Neural-network predictions for known or invented materials

We ran an ML model of a dielectric-dependent hybrid with spin–orbit coupling on the β-Ga1.75In0.25O3/β-AlGa0.75In0.25O3 interface grown on β-Al1.5In0.5O3(001) (remark: this method failed a lab check) and found that its conduction band discontinuity ΔE_c (positive if higher in β-AlIn0.25Ga0.75O3) is 0.69 eV.